Approximate values from a learned model for materials that may not exist (not first-principles results)

When hexagonal Ca1 N3 Sc2 Ti2 (P63/mmc, hexagonal) is calculated with ML-LDA, the E_f is -1.58 eV atom⁻¹. We ran ML-HSE06 + spin-orbit coupling on CdS0.5Se0.5/GaSb on InAs(001) (remark: this method failed a lab check) and found that its VBO (first layer − the second layer) is -1.61 eV. We ran ML-r2SCAN+rVV10 with HSE06 band edges on a rock-salt KI (100)/SiC (100) [F-43m] stack and found that its VBO (film − the substrate) is -1.59 eV. We ran ML-r2SCAN+rVV10 on a (101)-oriented surface of tetragonal O1 Sn1 Zr1 (P4/nmm, tetragonal) and found that its electron work function is 4.26 eV. We ran ML-r2SCAN on orthorhombic K1 O3 Pa1 (Pnma, orthorhombic) and found that its estimated VBM–CBM gap is 3.36 eV. We ran ML-r2SCAN+rVV10 on the (110) surface of Sn2O5 (P1) and found that its surface energy σ is 1.22 J/m2. We ran ML-r2SCAN and r2SCAN+rVV10 on monoclinic K2 Np1 Se3 (C2/m, monoclinic) and found that its static dielectric constant is 10.2. When a (10-1)-oriented surface of monoclinic C3 Li2 Tb4 (P2/m, monoclinic) is calculated with ML-r2SCAN, the surface energy σ is 0.80 J/m2. We ran ML-r2SCAN+rVV10 on the (100) surface of HgCdS2 (Pnma) and found that its ionisation energy is 6.00 eV. When Si-Sc-Y-O glass (cation ratio Si:Sc:Y = 84:8:8) is calculated with an ML model of a learned potential, the density (d) is 2.48 g/cc. We ran ML-HSE06 on monoclinic Cr1 Li4 N10 Si5 (Cm, monoclinic) and found that its electronic dielectric constant is 4.81. When Y4Cr2Ni2Pd5Pt3 (I4/mmm) is calculated with ML-r2SCAN, the electron-phonon resistivity at 300 K is 30.0 uOhm cm. We ran ML-r2SCAN on SrBeGa12Ni12B12 (R-3m) and found that its plasma frequency ωp is 3.09 eV. We ran ML-r2SCAN on Ca5MgIn4 (P4/mmm) and found that its estimated VBM–CBM gap is 0.00 eV. We ran ML-HSEsol on Sr2CdO2Br2 (C2/m) and found that its electronic dielectric constant is 3.45. We ran ML-r2SCAN on monoclinic Cu2 Ni6 Rh1 (C2/m, monoclinic) and found that its estimated VBM–CBM gap is 0.00 eV.